Estimates, from a fitted model

ML-estimated band gap energy [electron volts]
RbBaF$_3$ | 9.9
Cs$_2$Ti$_{0.992}$Re$_{0.008}$Cl$_6$ | 2.3
NiBr$_{1.8}$I$_{0.2}$ | 2.6
MgO$_{0.98}$S$_{0.02}$ | 7.5
Sr$_2$SbAlTe$_5$ | 1.2
K$_3$PO$_4$ | 6.1
Sm$_3$Fe$_5$O$_{12}$ | 1.9
Ag2Cd(PbS3)2 | 1.3
Bi$_{1.25}$B$_{0.75}$O$_3$ | 3.3
Pr$_{0.3}$Y$_{1.7}$MnNiO$_6$ | 1.7
cubic Zn$_{0.95}$In$_{0.05}$S (#216) | 3.5
Ba$_2$LiAg$_3$O$_5$ | 1.2
Ir$_{0.9}$C$_{0.1}$S$_2$ | 1.4
KGaS$_2$ | 3.7
ErInO$_3$ | 3.7
ordered FSn$_{0.5}$Si$_{1.5}$ | 1.0
InICl$_6$ | 2.6
Ta$_3$V$_{0.8}$Bi$_{3.2}$O$_{14}$ | 3.1
LiNbCu3S4 | 2.6
MnSbS | 1.1
Sb0.17Bi0.83SI | 1.6
Na4.74Cr0.26TeO6 | 2.7
Li$_6$CaY$_2$Te$_7$ | 1.9
V$_{0.97}$Nb$_{0.03}$Cu$_3$S$_4$ | 1.4
RbEuSiS$_4$ | 1.8
La$_{0.9702}$Cr$_{0.0098}$FeO$_3$ | 2.1
HfTe$_{4.2}$Se$_{0.8}$ | 0.14
Sm$_{1.9}$Pr$_{0.1}$SO$_2$ | 4.3
Na$_3$HSe$_2$O$_8$ | 4.9
KGeSbSe$_5$ | 1.7
ZrTe$_2$Cl$_2$ | 1.3
Eu$_{0.1}$NbO$_4$Tb$_{0.9}$ | 4.7